amorphous As10Ge8S26Te56 was studied in ML-r2SCAN with HSE06's shift (remark: a learned potential made the glass; this method failed a lab check), where its estimated band gap energy by the Tauc method equals 0.76 eV.
amorphous Sn88Al6Te4Na2 oxide was studied in ML-r2SCAN with HSE06's shift (remark: a learned potential made the glass; this method failed a lab check), where its estimated band gap energy by the Tauc method equals 2.33 eV.
Within ML-r2SCAN with HSE06's shift, amorphous Ge0.59Zr0.35Ba0.06O1.94 (remark: a learned potential made the glass; this method failed a lab check) is found to have an estimated band gap energy by the Tauc method of 5.12 eV.
amorphous Ga17Ge5Sb34Te44 was studied in ML-r2SCAN with HSE06's shift (remark: a learned potential made the glass; this method failed a lab check), where its estimated band gap energy by the Tauc method equals 0.54 eV.
Within ML-r2SCAN with HSE06's shift, amorphous B52Si34Zn14 oxide (remark: a learned potential made the glass; this method failed a lab check) is found to have an estimated band gap energy by the Tauc method of 6.08 eV.
Within ML-r2SCAN with HSE06's shift, amorphous Si56Cr18Ge16Zr10 oxide (remark: a learned potential made the glass; this method failed a lab check) is found to have an estimated band gap energy by the Tauc method of 4.63 eV.
amorphous Hf58B42 oxide was studied in ML-r2SCAN with HSE06's shift (remark: a learned potential made the glass; this method failed a lab check), where its estimated band gap energy by the Tauc method equals 5.81 eV.
Within ML-r2SCAN with HSE06's shift, amorphous As24Ga12Se64 (remark: a learned potential made the glass; this method failed a lab check) is found to have an estimated band gap energy by the Tauc method of 1.50 eV.
amorphous Zr33Se67 was studied in ML-r2SCAN with HSE06's shift (remark: a learned potential made the glass; this method failed a lab check), where its estimated band gap energy by the Tauc method equals 1.95 eV.
Within ML-r2SCAN with HSE06's shift, amorphous In32Se68 (remark: a learned potential made the glass; this method failed a lab check) is found to have an estimated band gap energy by the Tauc method of 1.34 eV.
Within ML-r2SCAN with HSE06's shift, amorphous Sb49Ge20S31 (remark: a learned potential made the glass; this method failed a lab check) is found to have an estimated band gap energy by the Tauc method of 0.36 eV.
Within ML-r2SCAN with HSE06's shift, amorphous In21S45Si34 (remark: a learned potential made the glass; this method failed a lab check) is found to have an estimated band gap energy by the Tauc method of 1.36 eV.
amorphous As50Ag9Se41 was studied in ML-r2SCAN with HSE06's shift (remark: a learned potential made the glass; this method failed a lab check), where its estimated band gap energy by the Tauc method equals 0.96 eV.
amorphous As5Ge30Se65 was studied in ML-r2SCAN with HSE06's shift (remark: a learned potential made the glass; this method failed a lab check), where its estimated band gap energy by the Tauc method equals 1.61 eV.
amorphous Ge6Se66Te28 was studied in ML-r2SCAN with HSE06's shift (remark: a learned potential made the glass; this method failed a lab check), where its estimated band gap energy by the Tauc method equals 0.98 eV.
amorphous Si70Zn22W8 oxide was studied in ML-r2SCAN with HSE06's shift (remark: a learned potential made the glass; this method failed a lab check), where its estimated band gap energy by the Tauc method equals 4.95 eV.